ML estimates for real and hypothetical materials.

compound	symmetry	system	functional	remark	result
B₁₅BaK₇O₃₀Y₂	R32, no. 155	-	ML-hybrid DFT (HSE06)	-	estimated electronic band gap 6.08 eV
Cs2TiPb3O9	P63/m	-	ML-DFT (r2SCAN)	-	conduction-band effective mass 0.43 m₀
Fe5Ga	C2/m	(010) surface	ML-DFT (r2SCAN)	-	vacuum work function 4.72 eV
GdLuSiO5	P21/c	(001) surface, from the bulk band edges	ML-DFT (r2SCAN)	-	ionisation energy 6.21 eV
glassy hafnium magnesium calcium oxynitride (Mg/(Hf+Mg+Ca) = 0.37, Ca/(Hf+Mg+Ca) = 0.1, N/(N+O) = 0.21)	-	-	ML-r2SCAN+rVV10	a learned potential made the glass	mass per unit volume 7.08 g/cm3
RbTbTe₃Zn	Cmcm, no. 63	-	ML-hybrid DFT (HSE06)	4f levels left out	estimated electronic band gap 2.04 eV
La₅Tc₃(112̄2)	P6₃/mcm, no. 193	-	ML-DFT (PBEsol)	-	surface energy per unit area 0.83 J/m^2
Ca₂O₄Pb(110)	Fd3̄m, no. 227	from the bulk band edges	ML-hybrid DFT (HSE06)	-	ionisation energy 6.12 eV
ZrSc3Mn2Au8	P2	(111) surface	ML-RPBE	-	RPBE ΔE_ads(*N) -0.60 eV
NbS₃ bilayer	-	-	ML-r2SCAN+rVV10	this method failed a lab check	separation energy per unit area 0.337 J/m^2
Ca₈CsK₇Sb₈(111)	P1̄, no. 2	-	ML-r2SCAN+rVV10	-	ionisation energy 2.81 eV
Pt₉Sc₂Ta(201)	P4/mmm, no. 123	-	an ML model of the study of adsorption in HSE06 (starting from r2SCAN's structures)	-	ΔE_ads(CO) at the HSE06 level -1.76 eV